## Pt₃Sn(111)/VSi₂(112̄1) (C40 structure) stack
ML-r2SCAN+rVV10 results
remark: this method failed a lab check
interfacial work of separation: 3.4 J/m²

## Cd(0001)/VSi-ended V₃Si(001) (A15 structure) stack
ML-r2SCAN+rVV10 results
remark: this method failed a lab check
interfacial work of separation: 2.2 J/m²

## Cu3Au(111) on ZnWO4(010) (wolframite structure)
ML-r2SCAN+rVV10 results
remark: this method failed a lab check
interfacial work of separation: 0.8 J/m²

## Re(0001)/PtCoO₂(112̄0) (delafossite structure) stack
ML-r2SCAN+rVV10 results
remark: this method failed a lab check
interfacial work of separation: 3.3 J/m²

## Ni(001) on CaTiO3(001) (orthorhombic perovskite structure)
ML-r2SCAN+rVV10 results
remark: this method failed a lab check
interfacial work of separation: 1.6 J/m²

## Ta(110)/BN(0001) (layered boron nitride structure) stack
ML-r2SCAN+rVV10 results
remark: this method failed a lab check
interfacial work of separation: 0.4 J/m²

## Rh(001)/Mo₂N(100) (anti-anatase structure) stack
ML-r2SCAN+rVV10 results
remark: this method failed a lab check
interfacial work of separation: 4.5 J/m²

## Tl(0001)/LiCl(110) (rock salt structure) stack
ML-r2SCAN+rVV10 results
remark: this method failed a lab check
interfacial work of separation: 0.3 J/m²

## Ca(111)/Mo₂C(111) (ζ-Fe2N structure) stack
ML-r2SCAN+rVV10 results
remark: this method failed a lab check
interfacial work of separation: 2.3 J/m²

## Cu(111)/YF₃(001) (β-YF3 structure) stack
ML-r2SCAN+rVV10 results
remark: this method failed a lab check
interfacial work of separation: 0.6 J/m²

## CoAl(110)/HfSi₂(101) (C49 structure) stack
ML-r2SCAN+rVV10 results
remark: this method failed a lab check
interfacial work of separation: 3.3 J/m²

## Os(0001)/LaOBr(001) (matlockite structure) stack
ML-r2SCAN+rVV10 results
remark: this method failed a lab check
interfacial work of separation: 0.5 J/m²

## Ag(001)/Pt₂Si(112) (ThH2 structure) stack
ML-r2SCAN+rVV10 results
remark: this method failed a lab check
interfacial work of separation: 2.4 J/m²

## AgMg(110)/TiO2-ended BaTiO₃(001) (cubic perovskite structure) stack
ML-r2SCAN+rVV10 results
remark: this method failed a lab check
interfacial work of separation: 1.5 J/m²

## AgMg(110)/GaPO₄(011̄2) (berlinite structure) stack
ML-r2SCAN+rVV10 results
remark: this method failed a lab check
interfacial work of separation: 1.3 J/m²

## Ca(111)/Sr-ended SrZrO₃(101) (orthorhombic perovskite structure) stack
ML-r2SCAN+rVV10 results
remark: this method failed a lab check
interfacial work of separation: 1.0 J/m²